Machine-learning estimates, not calculations

Q: What does estimated HSE06 hybrid DFT give for the complex formed by vanadium at an interstitial site and substitutional Cd on the Zn site in indium gallium zinc oxide [P2/m] (ordered alloy)?
A: The binding energy (positive if they attract) (between neutral defects) is 0.26 eV.

Q: What does surrogate HSE06 give for the nearest-neighbour pair of the Zn_Ge substitutional defect and Te substituting for Ge in diamond-cubic Ge [Fd-3m]?
A: The binding energy with the Fermi level at mid-gap is 1.45 eV.

Q: What does ML-predicted HSE06 give for Mg on Hf's site next to interstitial Na in monoclinic HfO2?
A: The pair binding energy (Mg_Hf(-2) + Na_i(+1) → Mg_Hf–Na_i(-1)) is 1.23 eV.

Task: estimate the ML-predicted HSE06 result for a nearest-neighbor pair of an O atom at an interstitial site and a Zn atom occupying a Zr site in monoclinic ZrO2 [P21/c].
Answer: binding energy (positive if they attract) (Zn_Zr(-2) + O_i(0) → Zn_Zr–O_i(-2)) 0.47 eV

Task: estimate the estimated HSE06 result for the Sn_Ge-V_O complex in rutile GeO2.
Answer: neutral binding energy 0.87 eV

Q: What does estimated HSE06 give for a complex of scandium substituting for gallium and a nitrogen interstitial in wurtzite GaN?
A: The pair binding energy for a Fermi level at mid-gap is 0.21 eV.

Q: What does estimated HSE06 give for Sc substituting for Ga paired with a H interstitial in β-Ga2O3?
A: The binding energy, neutral complex from neutral partners is 0.09 eV.

Task: estimate the surrogate HSE06 result for Zn at a site normally held by B adjacent to Zr on the B sublattice in bulk hexagonal BN.
Answer: binding energy (positive if they attract) (between neutral defects) 3.53 eV

Q: What does surrogate HSE give for In on C's site next to vanadium (V, which isn't a vacancy) on Si's site in 4H-SiC [P63mc]?
A: The binding energy Eb (In_{C}^× + vanadium_{Si}^• ⇌ (In_{C}-vanadium_{Si})^•, positive if bound) is 1.43 eV.

Q: What does ML-estimated HSE06 give for Zn on Al's site next to a vacancy of As in zinc-blende AlAs?
A: The binding energy (positive if they attract) (Zn_Al(-1) + v_As(+3) → Zn_Al–v_As(+2)) is 1.53 eV.

Task: estimate the surrogate HSE06 result for the nearest-neighbour configuration of Se substituting for S and one Se atom in place of a host S atom in tungstenite (WS2) [P63/mmc].
Answer: equilibrium binding energy at the conduction band's bottom -0.1 eV

Task: estimate the surrogate HSE06 result for a vacancy on the As sublattice in the first coordination shell of a single Na atom replacing Ga in zinc-blende GaAs [F-43m].
Answer: binding energy, neutral complex from neutral partners 2.45 eV

Q: What does ML-estimated HSE06 give for a complex of titanium on the aluminum site and a carbon interstitial in α-Al2O3?
A: The binding energy associated with Ti_Al(+1) + C_i(+2) → Ti_Al–C_i(+3) is -0.48 eV.

Q: What does ML-predicted HSE06 give for germanium in place of one cerium atom beside carbon replacing an oxygen atom in fluorite CeO2?
A: The binding energy (attraction positive) for C_O(-1) + Ge_Ce(0) → C_O–Ge_Ce(-1) is 1.53 eV.

Q: What does surrogate HSE06 give for Fe on the Si sublattice with the V_Si defect as its nearest neighbour in alpha-quartz SiO2 [P3221]?
A: The binding energy associated with Fe_Si(0) + v_Si(0) → Fe_Si–v_Si(0) is 1.69 eV.

Task: estimate the surrogate HSE06 result for the O-on-Si substitution directly beside Pt occupying one Si site in c-Si.
Answer: binding energy of the -1 complex 1.92 eV

Task: estimate the ML-HSE06 result for a Fe_Ga substitution paired with a H_i interstitial in CuAu-type InGaAs2 (an ordered alloy).
Answer: binding energy (positive if they attract) (Fe_Ga(-1) + H_i(+1) → Fe_Ga–H_i(0)) 0.77 eV

Task: estimate the ML-predicted HSE06 result for a complex of the K interstitial and the V_Si defect at nearest-neighbour separation in beta-Si3N4 [P63/m].
Answer: binding energy, neutral complex from neutral partners 6.87 eV

Q: What does surrogate HSE06 give for the Re_In-K_i pair in zinc-blende InP?
A: The stabilization energy of the pair in Re_In(+1) + K_i(+1) → Re_In–K_i(+2) is -0.18 eV.

Task: estimate the ML-estimated HSE06 result for N replacing an O atom beside Cl replacing an O atom in rock-salt MgO.
Answer: stabilization energy of the pair in Cl_O(+1) + N_O(-1) → Cl_O–N_O(0) 0.48 eV

Q: What does surrogate HSE06 give for S replacing an O atom paired with Zn at a Si site in hafnon, HfSiO4?
A: The defect-pair binding energy for S_O(+4) + Zn_Si(0) → S_O–Zn_Si(+4) is 4.9 eV.

Task: estimate the surrogate HSE06 result for the Si-on-Mo substitution paired with P substituting for Mo at nearest-neighbour distance in bulk 2H-MoS2.
Answer: binding energy with the Fermi level at mid-gap -0.01 eV

Task: estimate the estimated HSE06 result for the Zr_In-Na_i complex in bixbyite In2O3.
Answer: binding energy (positive if they attract) (Zr_In(+1) + Na_i(+1) → Zr_In–Na_i(+2)) -0.33 eV

Task: estimate the estimated HSE06 result for B on the Hf site next to a Hf vacancy in HfZrO4 [Pc] (an ordered alloy).
Answer: complex binding energy, B_Hf(0) + v_Hf(0) → B_Hf–v_Hf(0) 1.22 eV